Task: estimate the ML-DFT (r2SCAN) result for a-Ba₀.₅₈Ta₀.₃₂Al₀.₁OxNy (N/(N+O) = 0.24) (remark: a learned potential made the glass).
Answer: predicted bandgap with tail states 2.82 eV

Q: What does ML-r²SCAN+rVV10 give for BL CrCuTe₂S₆ (remark: this method failed a lab check)?
A: The work of separation is 0.353 J m-2.

Q: What does ML-DFT (r2SCAN) give for Zn₃₂TeSe₂₅S₆ [R3m]?
A: The predicted E_gap is 1.59 eV.

Q: What does an ML model of the study of adsorption in HSE06 (starting from r²SCAN+rVV10's structures) give for B₃Sn (101̄0) [P6₃/mmc]?
A: The E_ads(O) from HSE06 is -0.23 eV.

Task: estimate the ML-HSE06+SOC result for the junction between GaP and Al₀.₃₇₅Ga₀.₆₂₅As₀.₇₅P₀.₂₅, coherently strained to (001)-oriented GaAs (remark: this method failed a lab check).
Answer: valence band step from Al₀.₃₇₅Ga₀.₆₂₅As₀.₇₅P₀.₂₅ to GaP 0.01 eV

Q: What does ML-DFT (r2SCAN) give for Re3Ir on amorphous SiO2 (remark: a learned potential made the glass; this method failed a lab check)?
A: The effective workfunction Φ_eff is 4.47 eV.

Task: estimate the ML-r²SCAN+rVV10 result for Ba₆PoP₆OF₆ [Cmc2₁].
Answer: predicted E_gap 1.03 eV

Task: estimate the ML-DFT (r2SCAN) result for the (112) surface of ScIrPt5 [P4/mmm].
Answer: WF 5.14 eV

Task: estimate the ML-HSE06+SOC result for the junction between Ga₀.₈₇₅Al₀.₁₂₅Sb and In₀.₈₁₂₅Ga₀.₁₈₇₅As₀.₃₇₅P₀.₆₂₅, coherently strained to (110)-oriented GaP₀.₁₂₅Sb₀.₈₇₅ (remark: this method failed a lab check).
Answer: valence band step from In₀.₈₁₂₅Ga₀.₁₈₇₅As₀.₃₇₅P₀.₆₂₅ to Al₀.₁₂₅Ga₀.₈₇₅Sb 0.81 eV

Task: estimate the ML-HSE06+SOC result for the junction between InAs and AlP₀.₈₇₅As₀.₁₂₅, coherently strained to (001)-oriented GaAs (remark: this method failed a lab check).
Answer: conduction band step from InAs to AlAs₀.₁₂₅P₀.₈₇₅ 0.39 eV

Q: What does ML-r²SCAN+rVV10 with HSE06 band edges give for the MgGa₂O₄(001) (spinel type)/Pb(111) interface?
A: The E_c − E_F at the interface is 1.31 eV.

Task: estimate the ML-DFT (r2SCAN) result for In₆OsO₁₂ [R3̄].
Answer: modulus of rigidity 61 GPa

Task: estimate the ML-hybrid DFT (HSE06) result for La on Ca's site in CaAlO(BO3) [Ccc2] (remark: further charges may be stable).
Answer: (1+/0) CTL above the VBM 6.00 eV

Q: What does ML-r²SCAN+rVV10 give for a-Ta₀.₇₂Zn₀.₁₇Si₀.₁₁O₂.₁₉ (remark: a learned potential made the glass)?
A: The Young's modulus E is 90 GPa.

Q: What does ML-DFT (r2SCAN) give for a-Si₀.₅₆Ta₀.₄₁Y₀.₀₃OxNy (N/(N+O) = 0.24) (remark: a learned potential made the glass)?
A: The predicted bandgap with tail states is 2.64 eV.

Task: estimate the ML-DFT (r2SCAN) result for the Mo(Bi) alloy at 600 K.
Answer: Gibbs free energy of grain boundary segregation -1.64 eV